None of the values below was calculated or measured; each is a machine-learned estimate of what the named method would yield. Some random noise has been added.

ML-estimated r2SCAN puts the dopant segregation energy (positive if the dopant prefers the semiconductor interior to every interface site) for a single Au interstitial in the interfacial region of Zr2Ag/Ge(001) (remark: an idealized interface) at about -3.24 eV.
As for Cu(001)/shcherbinaite-type V2O5(001) with 4.9 atoms of B per square nanometre between film and substrate (remark: not checked against measurements), the interfacial work of separation with ML-estimated r2SCAN comes out at about 1.2 J/m².
The ML-estimated HSE06 number for the pair stabilization energy (energy saved by combining two neutral defects into a neutral complex) of the nearest-neighbour configuration of interstitial Cr and one S atom in place of a host As atom in AlAs (F-43m) is 0.73 eV.
Q: What is the ML-estimated HSE06 binding energy (separated minus paired, all defects neutral) for Mo at an interstitial site with Cr at an interstitial site as its nearest neighbour in GaN (P63mc)? A: 2.47 eV.
The ML-estimated HSE06 value of the binding energy for a complex of the N interstitial and Sr occupying one Ge site at nearest-neighbour separation in germanium (remark: all defects neutral) is 1.9 eV.
For reference, the ML-estimated r2SCAN relaxed work of separation (impurity left on the energetically preferred surface) for the interface between Ni(001) and matlockite-type BiOCl(001) containing 9.3e14 S atoms per square centimetre (remark: not checked against measurements) is 0.1 J/m².
As for the RuAl(110)/WC-ended ζ-Fe2N-type W2C(110) interface with C impurities at 1.3e15 cm⁻² (remark: not checked against measurements), the work of separation after relaxation with ML-estimated r2SCAN comes out at about 2.6 J/m².
The ML-estimated r2SCAN number for the best-site segregation energy (interface minus semiconductor interior) of an extra vanadium atom between lattice sites at the interface of Ge(110) with an overlayer of Ni2Si (Co2Si type) (remark: an idealized interface) is -2.5 eV.
For an interstitial Ru atom and the Ni_i defect in adjacent positions in the AlAs lattice, we find the ML-estimated HSE06 defect binding energy (pair and separate parts all uncharged, positive means bound) to be 0.6 eV.
Estimated interfacial work of separation for the TiN(001)/Ti-ended 312 MAX-type Ti3AlC2(0001) stack with Al impurities at 1.1e15 cm⁻² between the layers (remark: not checked against measurements) (ML-estimated r2SCAN): 1.3 J/m2.
For the complex formed when the B interstitial joins a dopant-vacancy complex of composition Be2V in Si, we find the ML-estimated HSE06 trap binding energy (last interstitial only, all species neutral, positive if trapped) to be about 4.61 eV.
